Estimates, from a fitted model

# ML-estimated static permittivity; ML-estimated bandgap [eV]; ML-estimated thermal conductivity κ [W/(m K)]; ML-estimated enthalpy of formation [eV atom⁻¹]; ML-estimated mean atomic volume [Å³]
NaSCAs 9 2.73 2.28 -0.17 22.1
Zr3Si2Ba5O15 (R3m, No. 160) 22 5.16 3.37 -3.57 14.29
CaBa2Si2O7 11 6.56 1.78 -3.41 15.10
CaBa2Ge2O7 10 5.16 1.94 -2.78 16.41
Sr4DyY3O10 18 5.42 1.46 -3.56 15.72
Ca3MgTa4TiO16 34 3.76 1.50 -3.26 12.17
CrSr2S5 (C2/m) 13 1.30 1.35 -1.48 22.6
GdPS2O8 8.0 6.24 2.37 -2.29 13.12